Calculated results with some random noise added

crystal & symmetry & case & functional & remark & result \\
\hline
monoclinic HfO2 & P21/c & F_O-Mg_Hf pair & approximate HSE06 & - & charge-neutral pair binding energy 4.33 eV \\
Hf0.5Zr0.5O2 in hafnia's polar orthorhombic form, with Hf and Zr in alternate (001) planes & - & C at a site normally held by O and the Ga_Hf substitutional defect on neighbouring sites & approximate HSE06 & the host may rearrange around C_O–Ga_Hf(+5); C_O–Ga_Hf(+5) may not be converged; the host may rearrange around C_O(+6); C_O(+6) may not be converged & stabilization energy of the pair in C_O(+6) + Ga_Hf(-1) → C_O–Ga_Hf(+5) 2.94 eV \\